1. CoFeAu2O4 (space group P2/m): ML-r²SCAN+U hole effective mass 0.73 mₑ
2. Sr6OS5 (space group C2/m): ML-r²SCAN+rVV10 hole effective mass 1.19 mₑ
3. LaBS3 (space group C2/m): ML-r²SCAN hole effective mass 0.92 mₑ
4. ordered AlAs0.5P0.5 (space group I-42d): ML-r²SCAN hole effective mass 0.58 mₑ
5. Cd(OH)2 (space group P-3m1): ML-r²SCAN+U+rVV10 hole effective mass 1.76 mₑ
6. TlPBr6 (space group C2/m): ML-r²SCAN+rVV10 hole effective mass 1.50 mₑ
7. AgYAs4O12 (space group P2_1): ML-r²SCAN hole effective mass 14.7 mₑ
8. ordered Cd0.5Zn1.5I3 (space group P2_1/m): ML-r²SCAN+rVV10 hole effective mass 1.33 mₑ
9. Tl3AsO4 (space group P6_3): ML-r²SCAN hole effective mass 1.84 mₑ
10. Th2ZrO6 (space group Immm): ML-r²SCAN hole effective mass 1.64 mₑ
11. Au(SO4)F (space group P-1): ML-r²SCAN hole effective mass 4.9 mₑ
12. Rb2WI2F4 (space group I4/mmm): ML-r²SCAN+U+rVV10 hole effective mass 3.8 mₑ
13. double perovskite Cs2AgFeBr6: ML-r²SCAN+U+rVV10 hole effective mass 0.55 mₑ
14. Li2Ti2Sn4O13 (space group Cm): ML-HSE06 hole effective mass 3.07 mₑ
15. Au2(Se6)(AsCl6)2 (space group P-1): ML-r²SCAN+rVV10 hole effective mass 3.9 mₑ
16. ordered CsBr0.25Cl0.75 (space group Pm-3m): ML-r²SCAN+rVV10 hole effective mass 2.41 mₑ
17. ScGa5(BO3)6 (space group P-3): ML-r²SCAN hole effective mass 4.2 mₑ
18. Na7Hf5O12 (space group P1): ML-r²SCAN+U hole effective mass 1.46 mₑ
19. CsRb2LiTe2 (space group P222): ML-r²SCAN+rVV10 hole effective mass 2.02 mₑ
20. MnIn12Ge2O21 (space group C2/m): ML-r²SCAN+rVV10 hole effective mass 8.0 mₑ
21. CuAl3PN5 (space group C222_1): ML-HSE06 with spin-orbit coupling where it matters, averaged at 300 K, over all directions HSE06 mean hole effective mass mh* 2.40 mₑ
22. In2TeS4 (space group Pnna): ML-r²SCAN+rVV10 hole effective mass 1.96 mₑ
23. Dy2Se3 (space group R3m): ML-r²SCAN+rVV10 hole effective mass 0.73 mₑ
24. Rb2PuS3 (space group C2/m): ML-r²SCAN+rVV10 hole effective mass 3.3 mₑ
25. KCr3Se5 (space group P21): ML-r²SCAN hole effective mass 2.15 mₑ
26. C20H24FNO3 (space group P1): ML-r²SCAN+rVV10 hole effective mass 14.0 mₑ
27. La2Y4S9 (space group P21/m): ML-r²SCAN+rVV10 hole effective mass 0.92 mₑ
28. NaSr3OsO6 (space group R-3c): ML-r²SCAN hole effective mass 7.1 mₑ
29. NaBr (space group Fm-3m): ML-r²SCAN+rVV10 hole effective mass 2.09 mₑ
30. C10H12Br4O (space group P21): ML-r²SCAN+rVV10 hole effective mass 7.7 mₑ
31. ZnCu2WN14 (space group C2/m): ML-r²SCAN hole effective mass 2.54 mₑ
32. GeZr2SnO6 (space group R-3): ML-r²SCAN, without spin-orbit coupling, averaged at 300 K, over all directions mean hole effective mass mh* 1.12 mₑ